{"formula": "AlN/In0.1875Al0.375Ga0.4375N on AlN(0001)", "xc": "ML-HSE06+SOC", "remark": "this method failed a lab check", "conduction-band offset (In0.1875Al0.375Ga0.4375N minus AlN) [eV]": -1.58}
{"formula": "In3AlAs4", "sg": "P-43m", "case": "As on Al's site", "xc": "ML-DD-RSH-CAM", "remark": "further charges may be stable", "(+/0) defect level above the top of the valence band [eV]": 0.87}
{"formula": "rhombohedral Lu4 Mg3 S9", "sg": "R3", "case": "V_Mg (q = 0) center, magnesium chemical potential at its upper limit", "xc": "ML-DFT-r2SCAN", "energy of formation [eV]": 5.58}
{"formula": "triclinic As3 O15 P2 Re1", "sg": "P-1", "xc": "ML-r2SCANh", "static relative permittivity": 7.2}
{"formula": "AcMgSi", "sg": "Pnma", "case": "(010) surface", "xc": "ML-DFT-r2SCAN", "workfunction [eV]": 2.99}
{"formula": "a-SiO2–Al2O3–La2O3 (62.1 mol% SiO2, 30.3 mol% Al2O3, 7.6 mol% La2O3)", "xc": "an ML model of a learned potential", "specific mass [g cm⁻³]": 2.98}
{"formula": "tetragonal As1 O19 Ru6 U1 Y3", "sg": "P4/nmm", "xc": "ML-DFT-r2SCAN", "incompressibility [GPa]": 216}
{"formula": "P-1 CaGe2O5(010) on Fm-3m SnTe(100), fit 2", "xc": "ML-r2SCAN+rVV10", "remark": "this method failed a lab check", "work per unit area to separate the interface into two free surfaces [J m-2]": 0.53}
{"formula": "rhombohedral Al1 Co1 Fe7 Sn1", "sg": "R3m", "xc": "ML-DFT-r2SCAN", "shear modulus of elasticity [GPa]": 61}
{"formula": "InxAl1−xN (x = 0.25)/In0.0625Al0.3125Ga0.625N interface, (10−10) orientation, at the in-plane lattice constant of GaN", "xc": "ML-HSE06+SOC", "remark": "this method failed a lab check", "valence-band offset (In0.25Al0.75N minus In0.0625Al0.3125Ga0.625N) [eV]": -0.11}
{"formula": "hexagonal Co1 Ga1", "sg": "P6/mmm", "case": "(0001) slab", "xc": "ML-RPBE", "RPBE-calculated hydrogen adsorption energy ΔE_H* [eV]": -0.63}
{"formula": "Ta3Sb on Cd2SeTe(001)", "xc": "ML-r2SCAN with HSE06 band edges", "remark": "this method failed a lab check", "ΦBn [eV]": 0.13}